Machine-learning estimates, not calculations

compound & functional & remark & work of separation W_sep [J/m2] \\
\hline
PrPt2(110)/Nb3B2(110) & ML-r²SCAN+rVV10 & - & 4.05 \\
I4/mmm MoSi2(101) on P63/mmc Lu(10-10) & ML-r²SCAN+rVV10 & - & 3.53 \\
FePt(100)/RbHoSe2(0001) & ML-r²SCAN+rVV10 & this method failed a lab check: work of separation & 0.46 \\
SrMg(111)/SrSn(001) & ML-r²SCAN+rVV10 & - & 1.18 \\
Nb(110)/Th2N2Te(102) & ML-r²SCAN+rVV10 & this method failed a lab check: work of separation & 1.66 \\
K(110) on top of CdF2(111) & ML-r²SCAN+rVV10 & this method failed a lab check: a work of adhesion's change between two substrates & 1.59 \\
monoclinic ZrO2(110)/GaGeTe(0001) & ML-r²SCAN+rVV10 & - & 0.38 \\
TaB(111)/SiC2N4(111) & ML-r²SCAN+rVV10 & this method failed a lab check: work of separation & 1.72 \\
Pm-3m ScPt3(111) on Pm-3m ThRh3(100) & ML-r²SCAN+rVV10 & - & 3.98 \\
BiInO3(100)/MgGeAs2(110) & ML-r²SCAN+rVV10 & - & 1.39 \\
Ni3Sn4(100)/β-Co(100) & ML-r²SCAN+rVV10 & - & 3.18 \\
Ta4N5(001)/Ca4Bi2O(001) & ML-r²SCAN+rVV10 & this method failed a lab check: work of separation & 1.59 \\
Fe3C(010)/Ti6Ge5(110) & ML-r²SCAN+rVV10 & - & 4.01 \\
P4/mmm MnAl(001) on F-43m GaP(100) & ML-r²SCAN+rVV10 & this method failed a lab check: work of separation & 2.7 \\
Fddd InOF(011) on I-42d CuGaSe2(110) & ML-r²SCAN+rVV10 & - & 0.61 \\
IrO2(100)/NiSb2(010) & ML-r²SCAN+rVV10 & - & 1.73 \\
Rh(001) on top of SnO2(100) & ML-r²SCAN+rVV10 & this method failed a lab check: a work of adhesion's change between two substrates & 2.1 \\
FeRh(110)/cubic ZrO2(111) & ML-r²SCAN+rVV10 & this method failed a lab check: work of separation & 1.43 \\
V(110)/Cr5B3(001) & ML-r²SCAN+rVV10 & - & 5.92 \\
HfN(100)/BaMg2As2(0001) & ML-r²SCAN+rVV10 & this method failed a lab check: work of separation & 0.97 \\
Pm-3m NbO(110) on Fm-3m YSe(100) & ML-r²SCAN+rVV10 & - & 1.28 \\
Fm-3m ScSb(100) on P-6m2 MoP(0001) & ML-r²SCAN+rVV10 & - & 3.2 \\
Pnma NiGe(001) on Cmce Bi2TeO6(010) & ML-r²SCAN+rVV10 & this method failed a lab check: work of separation & 1.73 \\
Ta4AlC3(0001)/Co2FeAl(111) & ML-r²SCAN+rVV10 & - & 4.79 \\
Pt(111)/MnF2(110) & ML-r²SCAN+rVV10 & this method failed a lab check: work of separation & 0.69 \\
NiBr2(0001)/P(010) & ML-r²SCAN+rVV10 & - & 0.26 \\
AuSn(10-10)/BP(110) & ML-r²SCAN+rVV10 & this method failed a lab check: work of separation & 1.23 \\
HfO2(010) (Pbca)/KLaO2(10-14) & ML-r²SCAN+rVV10 & - & 1.85 \\
AuSn(10-10)/Li2O(111) & ML-r²SCAN+rVV10 & this method failed a lab check: work of separation & 0.52 \\
Pt2Si(112)/YGa2(10-11) & ML-r²SCAN+rVV10 & - & 2.77 \\
TaMoN(001)/B4C(010) & ML-r²SCAN+rVV10 & this method failed a lab check: work of separation & 2.12 \\
NbRh3(100)/CuAl(001) & ML-r²SCAN+rVV10 & - & 4.32 \\